Estimated by a model fitted to DFT

Crystal; Space group; Case; Functional; Result
rhombohedral perovskite LaAlO3; -; Mg_Al-Ge_Al complex; estimated HSE; E_bind ((Ge_Al-Mg_Al)^•• from Ge_Al^• + Mg_Al^•, energy cost of separating the pair) 0.02 eV
monoclinic ZrO2; P21/c, monoclinic; Vac_Zr-Ca_Zr complex; surrogate HSE; E_bind ((Ca_Zr-Vac_Zr)^× from Ca_Zr^× + Vac_Zr^×, energy cost of separating the pair) 1.23 eV